crystal & space group & case & functional & remark & midgap formation energy [eV] \\
\hline
Ag2BInSe4 & I-4 & Co_In, under the most favorable growth conditions for the defect & ML-r²SCAN with HSE06 band edges & further charges may be stable & 0.4 \\
ordered Mg0.5Cd0.5Se0.5S0.5 & Pca2_1 & V_Cd, under the most favorable growth conditions for the defect & ML-r²SCAN+rVV10 with HSE06 band edges & further charges may be stable & 2.1 \\